Surrogate-model predictions

1. 4H-SiC, Ag_Si-Na_i complex: estimated HSE06 binding energy for all-neutral constituents 3.19 eV
2. zinc-blende ZnSe, Mo in interstitial configuration with charge +1: ML-r2SCAN diffusion barrier 0.91 eV
3. α-quartz SiO2, nearest-neighbor pair of a Zn atom occupying a Si site and Ag on the Si site: estimated HSE06 binding energy (positive if they attract) (Fermi level at the valence band's top) 1.32 eV
4. Ge, interstitial vanadium diffusion, net charge 0: estimated HSE06 migration barrier 0.86 eV
5. LiTaO3 in R3c, Pt interstitial with charge +2, rhombohedral: ML-r2SCAN migration barrier 1.94 eV
6. hexagonal La2O3, Be on La's site next to N on O's site: ML-estimated HSE06 neutral-state association energy 1.63 eV
7. ZnTe in F-43m, vacancy-assisted Ti on Zn sites (with V_Zn) in charge state 0, zinc-blende: ML-HSE06 migration enthalpy 1.44 eV
8. HfSiO4 in I41/amd, nearest-neighbour pair of Y at a site normally held by Si and one H atom in an interstitial position: ML-predicted HSE06 pair binding energy for a Fermi level at the valence band's top 0.14 eV
9. h-BN in P63/mmc, Be-on-B substitution next to one Ba atom in place of a host B atom: estimated HSE06 (remark: shallow levels aren't counted) E_C − ε(+2/+1) 5.4 eV
10. tetragonal SrTiO3, interstitially diffusing Lu, q = +3: estimated HSE06 migration barrier 1.67 eV
11. InGaZnO4 in P2/m, Hf-on-In substitution paired with Sn at a site normally held by Zn at nearest-neighbour distance, an ordered alloy: ML-HSE06 binding energy (positive if they attract) (Hf_In(+1) + Sn_Zn(+2) → Hf_In–Sn_Zn(+3)) -0.42 eV
12. polar orthorhombic HfO2, K-on-Hf substitution adjacent to one La atom in place of a host Hf atom: ML-predicted HSE06 (remark: shallow levels aren't counted) ε(-1/-2) referenced to the valence band edge 1.16 eV
13. wurtzite GaN, Ta_Ga-Li_i complex: ML-estimated HSE06 charge-conserving binding energy for Ta_Ga(+2) + Li_i(+1) → Ta_Ga–Li_i(+3) -0.83 eV
14. zinc-blende CdTe, N_Te with a neighbouring V_Te in the -1 charge state: ML-r2SCAN rate-limiting migration barrier 1.86 eV
15. α-Al2O3 in R-3c, Ti_Al-C_i complex: ML-predicted HSE06 binding energy (attraction positive) for Ti_Al(+1) + C_i(+4) → Ti_Al–C_i(+5) -1.69 eV
16. zinc-blende BAs, Sb at a site normally held by B directly beside Si on the As sublattice: ML-estimated HSE06 (remark: shallow levels aren't counted) +1/0 level relative to the VBM 1.63 eV
17. tungstenite (WS2) in P63/mmc, nearest-neighbor pair of sulfur in place of one tungsten atom and arsenic replacing a sulfur atom: surrogate HSE06 (remark: shallow levels aren't counted) 0/-1 level relative to the VBM 0.47 eV
18. B3 AlAs, Te-on-As substitution paired with a single K interstitial at nearest-neighbour distance: ML-estimated HSE06 binding energy (attraction positive) for Te_As(+1) + K_i(+1) + 2 e⁻ → Te_As–K_i(0) -0.11 eV
19. silicon, interstitial Ni paired with an O_i interstitial: ML-HSE06 binding energy (positive if they attract) (between neutral defects) 0.36 eV
20. wurtzite ZnO, nearest-neighbour configuration of Na occupying one Zn site and Ti occupying one Zn site: surrogate HSE06 pair binding energy (Na_Zn(-1) + Ti_Zn(+2) → Na_Zn–Ti_Zn(+1)) 1.13 eV
21. bixbyite Sc₂O₃, diffusion of interstitial vanadium, q=+1: ML-r²SCAN migration barrier 2.03 eV
22. zinc-blende GaP in F-43m, nearest-neighbor pair of C substituting for Ga and Al on the Ga site: surrogate HSE06 pair binding energy at total charge -1 0.16 eV
23. Hf0.5Zr0.5O2 in hafnia's polar orthorhombic form, with Hf and Zr in alternate (001) planes, nearest-neighbor pair of a vacant Hf site and Fe in place of one Zr atom: surrogate HSE06 (remark: shallow levels aren't counted) -1/-2 level below the conduction band minimum 3.89 eV
24. 2H-MoS2, nearest-neighbour configuration of C at a site normally held by S and a single Zn atom replacing Mo: ML-estimated HSE06 binding energy of the -1 complex 0.77 eV